Rough figures, taken from calculations and perturbed at random

## m-ZrO2, complex of the oxygen vacancy and a hydrogen interstitial defect
approximate HSE06 results
binding energy (positive if they attract) (v_O(0) + H_i(-1) → v_O–H_i(-1)): 0.77 eV

## bixbyite In2O3 (Ia-3), Ga on In's site next to interstitial F
approximate HSE06 results
remark: Ga_In–F_i can rearrange into a lower defect; F_i can rearrange into a lower defect
binding energy (positive if they attract) (between neutral defects): -0.31 eV

## 2H-MoS2 (P63/mmc), complex of carbon incorporated on the sulfur sublattice and the sulfur vacancy
approximate HSE06 results
binding energy (positive if they attract) (C_S(-1) + v_S(0) → C_S–v_S(-1)): 1.53 eV

## β-Ga2O3, complex of fluorine incorporated on the oxygen sublattice and silicon incorporated on the gallium sublattice
approximate HSE06 results
binding energy (positive if they attract) (Fermi level at the host's own trapped hole's level): -0.77 eV